A fitted model's guesses for real and hypothetical materials (not calculations)

1. CrRhIr3 [Cm], (11-1) surface: ML-r2SCAN+rVV10 specific surface energy 3.2 J/m^2
2. Y6Si2Se3S [C2/m], (100) surface: ML-r2SCAN+rVV10 specific surface energy 0.8 J/m^2